Compound  Space group  Case  Functional  Remark  Result
CsGaTe2  C2/c  Vac_Te center, in the growth that favours it most  ML-r2SCAN+rVV10 with HSE06 band edges  further charges may be stable  defect formation energy E^f for a mid-gap Fermi level 1.41 eV
Ta(Na) alloy at 800 K  -  -  ML-r²SCAN  -  grain-boundary segregation free energy ΔG_seg -1.00 eV